Surrogate-model predictions.

1. monoclinic BVOTe<sub>2</sub> (space group C2/m, monoclinic): ML-r²SCAN E<sub>form</sub> -1.05 eV atom⁻¹